Surrogate-model predictions

* cubic RbMnF₃(100) covered by tetragonal SnF₄(001): ML-predicted r2SCAN+rVV10 work of separation 0.4 J/m²
* Cc BiScO3(010) on Fm-3m AgBr(110): ML-predicted r2SCAN+rVV10 work of separation 0.8 J/m²
* trigonal GeO₂(10-11) covered by bcc Li(110): ML-predicted r2SCAN+rVV10 (remark: this method failed a lab check: work of separation) work of separation 3.3 J/m²
* rhombohedral B(10-11) covered by B2 TiTc(111): ML-predicted r2SCAN+rVV10 (remark: this method failed a lab check: work of separation) work of separation 4.5 J/m²
* orthorhombic Ti₉Se₂(010) covered by β-Mo₂N(001): ML-predicted r2SCAN+rVV10 work of separation 3.2 J/m²
* rhombohedral RbSmO₂(10-14) covered by orthorhombic La₂TiO₅(001): ML-predicted r2SCAN+rVV10 work of separation 1.3 J/m²
* β-ZrMo₂O₈(20-1) covered by MAX-phase Ti₂AlN(0001): ML-predicted r2SCAN+rVV10 (remark: this method failed a lab check: work of separation) work of separation 4.5 J/m²
* fluorite-type DyH₂(111) covered by cubic LaSe(100): ML-predicted r2SCAN+rVV10 work of separation 1 J/m²
* tetragonal zirconia-structured ZrO₂(101) covered by CuZn(110): ML-predicted r2SCAN+rVV10 (remark: this method failed a lab check: a work of adhesion's change between two substrates) work of separation 0.7 J/m²
* tetragonal Mo₃B₂(100) covered by hexagonal AlB₂(10-12): ML-predicted r2SCAN+rVV10 work of separation 4.6 J/m²
* Pm-3m FeRh(110) on Pnma PtSi(101): ML-predicted r2SCAN+rVV10 work of separation 3.3 J/m²
* orthorhombic LaGaO₃(001) covered by cubic AlAs(110): ML-predicted r2SCAN+rVV10 work of separation 2 J/m²
* TiSi₂(010) [Cmcm] covered by fcc Pd(100): ML-predicted r2SCAN+rVV10 work of separation 4.5 J/m²
* Sr-terminated SrSnO₃(010) covered by Ce(001): ML-predicted r2SCAN+rVV10 (remark: this method failed a lab check: a work of adhesion's change between two substrates) work of separation 1.5 J/m²
* trigonal PtSe₂(0001) covered by MoSi2-type TaNi₂(110): ML-predicted r2SCAN+rVV10 work of separation 1.8 J/m²
* Fm-3m LaS(100) on Fm-3m Fe3Si(111): ML-predicted r2SCAN+rVV10 work of separation 1.8 J/m²
* orthorhombic Zr₂Se(010) covered by AlB2-type ThNi₂(0001): ML-predicted r2SCAN+rVV10 work of separation 3.5 J/m²
* orthorhombic W₂C(101) covered by trigonal TiSe₂(0001): ML-predicted r2SCAN+rVV10 work of separation 2.1 J/m²
* cubic Ge(100) covered by tetragonal TiAlN₂(001) [rock salt (100)]: ML-predicted r2SCAN+rVV10 (remark: this method failed a lab check: work of separation) work of separation 2.1 J/m²
* Pm-3m ScPd3(110) on C2/m Al2O3(100): ML-predicted r2SCAN+rVV10 (remark: this method failed a lab check: work of separation) work of separation 1.1 J/m²
* orthorhombic SnS(100) covered by cubic CoSi(110): ML-predicted r2SCAN+rVV10 (remark: this method failed a lab check: work of separation) work of separation 0.8 J/m²
* B₂₇-TiB(001) covered by rhombohedral Bi₄Se₃(0001): ML-predicted r2SCAN+rVV10 work of separation 2.4 J/m²
* cubic Laves phase YPt₂(111) covered by hexagonal Re(0001): ML-predicted r2SCAN+rVV10 work of separation 4.2 J/m²
* C49 ZrSi₂(001) covered by hexagonal NbN(10-11): ML-predicted r2SCAN+rVV10 work of separation 3 J/m²
* B-terminated AlB₂(0001) covered by Re(0001): ML-predicted r2SCAN+rVV10 (remark: this method has passed no lab check, and failed one on pairs that react) work of separation 4.3 J/m²
* rhombohedral Pt₂Te₃(0001) covered by hexagonal WN(10-10): ML-predicted r2SCAN+rVV10 work of separation 0.5 J/m²
* P4/mmm MnAl(201) on Pmmn Cu3Ge(001): ML-predicted r2SCAN+rVV10 work of separation 2.6 J/m²
* orthorhombic CaSO₄(010) covered by cubic TiW(100) [bcc (100)]: ML-predicted r2SCAN+rVV10 (remark: this method failed a lab check: work of separation) work of separation 0.8 J/m²
* cubic PtSn₂(111) covered by hexagonal MnSb(10-10): ML-predicted r2SCAN+rVV10 work of separation 1.1 J/m²
* Fd-3m LaPt2(110) on P63/mmc Be(0001): ML-predicted r2SCAN+rVV10 work of separation 3.2 J/m²
* cubic LaSe(100) covered by tetragonal TiAl₃(001): ML-predicted r2SCAN+rVV10 work of separation 1.6 J/m²
* Pm-3m ScAl3(100) on I4/mmm SnF4(001): ML-predicted r2SCAN+rVV10 (remark: this method failed a lab check: work of separation) work of separation 3 J/m²